A fitted model's guesses for real and hypothetical materials (not first-principles results)

We ran ML-RPBE on the (001) surface of In6SiTe2 (I4mm) and found that its adsorption energy of Cl by RPBE is -0.46 eV.

We ran ML-r2SCAN and r2SCAN+rVV10 on C8H9N3 (P21/c) and found that its static dielectric constant is 3.82.

When melt-quenched amorphous Ti$_{16.7}$Si$_{13.9}$Zn$_{4.2}$O$_{65.3}$ is calculated with ML-DFT (r2SCAN) (remark: a learned potential made the glass), the formation energy is -2.86 eV/atom.

We ran ML-DFT (r2SCAN) on monoclinic LaScZn$_2$Cr$_2$S$_8$ (C2) (300 K) and found that its isotopically pure lattice thermal conductivity is 3.8 W/(m K).

When monoclinic TiMn$_2$SnF$_{10}$ (C2/c) is calculated with ML-r2SCAN+U and HSE06, the static dielectric constant is 16.6.

When orthorhombic HfMgZnIn (Pmmm) is calculated with ML-DFT (r2SCAN), the formation energy is -0.20 eV per atom.

When triclinic Li$_3$CoTi$_2$O$_8$ (P$\bar{1}$) is calculated with ML-DFT (r2SCAN), the bulk modulus is 106 GPa.

We ran ML-r2SCAN+U on triclinic Lu$_7$FeBi$_{21}$Mo$_2$O$_{46}$ (P$\bar{1}$) and found that its hole mass is 19.2 m_e.

When monoclinic BaLuGaSe$_4$ (C2/m) is calculated with ML-r2SCAN+rVV10, the hole mass is 0.72 m_e.

When TiAl on top of β-Ga$_2$O$_3$(100) is calculated with ML-DFT (r2SCAN), the interface energy is -2.93 J/m².

We ran ML-DFT (r2SCAN) on orthorhombic Mg$_4$Si$_{10}$Ir$_{13}$(001) surface (Pmma) and found that its work function is 4.34 eV.

When orthorhombic Ge$_2$RhPt (Pmc2$_1$) is calculated with ML-DFT (r2SCAN), the predicted band gap is 0.00 eV.

When the a-SiO$_2$/a-HfO$_2$ interface with Ho–V oxide interlayer (cation ratio 50:50) is calculated with ML-DFT (r2SCAN) (remark: a learned potential made the glass; this method failed a lab check; the HfO2 is largely crystalline), the threshold shift is -0.197 V.

We ran ML-hybrid DFT (HSE06) on interstitial Ta in Ba3Ta3Cu3Se16S2 (P-3m1) (remark: further charges may be stable) and found that its transition level above valence band (+1/0) is 1.16 eV.

We ran ML-r2SCAN+rVV10 on melt-quenched amorphous La$_{17.2}$B$_{14}$Al$_{8.8}$O$_{60}$ (remark: a learned potential made the glass) and found that its density is 4.64 g/cm³.

We ran ML-r2SCAN with HSE06 band edges on Y$_5$Sn$_3$ on top of diamond(001) (remark: this method failed a lab check) and found that its electron barrier is 4.24 eV.

We ran ML-DFT (r2SCAN) on Ta2MoSi2 (C2/m) and found that its formation energy is -0.52 eV per atom.

When Mg on Ga's site in CuZnGaSe3 (Cm) is calculated with ML-r2SCAN with HSE06 band edges (remark: further charges may be stable), the transition level above valence band (0/-1) is 0.07 eV.

We ran ML-hybrid DFT (HSE06) on a manganese-on-tin substitution in rhombohedral CaSnF$_6$ (R$\bar{3}$) (remark: further charges may be stable) and found that its transition level above valence band (0/-1) is 4.56 eV.

We ran ML-r2SCAN with HSE06's shift on melt-quenched amorphous Al–Si–Y–O–N (18.7 at.% Al, 18.7 at.% Si, 3.2 at.% Y, 38 at.% O and 21.4 at.% N) (remark: a learned potential made the glass; this method failed a lab check) and found that its predicted Tauc gap is 5.04 eV.

When amorphous SiO2/HfO2 with an oxide layer of 75% Gd and 25% Ga is calculated with ML-DFT (r2SCAN) (remark: a learned potential made the glass; this method failed a lab check; the HfO2 is largely crystalline), the threshold shift is -0.345 V.

When BaSn2F6 (P21/c) is calculated with ML-HSE06+D3, the predicted band gap is 4.94 eV.

We ran ML-r2SCAN+rVV10 on Na(100) (Im$\bar{3}$m)/Ba$_3$V$_2$O$_8$(01$\bar{1}$5) (R$\bar{3}$m) (remark: this method failed a lab check) and found that its work of separation is 0.49 J/m².

When melt-quenched amorphous Ba–La–O–N (28.4 at.% Ba, 22.3 at.% La, 24.2 at.% O and 25.1 at.% N) is calculated with ML-r2SCAN with HSE06's shift (remark: a learned potential made the glass; this method failed a lab check), the predicted Tauc gap is 2.40 eV.

When Ni$_3$C(01$\bar{1}$2) (R$\bar{3}$c)/MgO(100) (Fm$\bar{3}$m) is calculated with ML-r2SCAN+rVV10 (remark: this method failed a lab check), the work of separation is 1.37 J/m².

We ran ML-DFT (r2SCAN) on Ir10Re2GeSi (Pmma) and found that its shear modulus is 173 GPa.

When melt-quenched amorphous Si$_{18.5}$La$_{14.5}$B$_{3.3}$O$_{63.7}$ is calculated with ML-r2SCAN+rVV10 (remark: a learned potential made the glass), the density is 4.22 g/cm³.

When rhombohedral CaCdHf$_2$O$_6$ (R3) is calculated with ML-DFT (r2SCAN), the formation energy is -3.20 eV per atom.

When a manganese-on-aluminum substitution in 3C-aluminum nitride is calculated with ML-r2SCAN with HSE06 band edges (remark: further charges may be stable), the transition level above valence band (+1/0) is 1.96 eV.

We ran ML-r2SCAN+rVV10 on the (101) surface of Rb2ZrSeS2 (Cmcm) (from the bulk band edges) and found that its ionization potential is 4.65 eV.

When Zn2TeSe (P-4m2) is calculated with ML-HSE06+D3, the predicted band gap is 1.98 eV.

When monoclinic Ni$_3$Mo$_3$O$_8$(10$\bar{1}$) surface (C2/m) is calculated with ML-r2SCAN+U+rVV10, the surface energy is 1.57 J/m².